# Output of a DFT surrogate for real and hypothetical materials

With ML-r²SCAN, we obtain for the (130) facet of Be<sub>4</sub>NbVN<sub>6</sub> (C2) an ionization energy of 5.10 eV.